| formula | space group | theory | remark | estimated band gap [eV] |
|---|---|---|---|---|
| Er₂Co₃Au₅ | C2/c | ML-r2SCAN | 4f levels left out | 0.00 |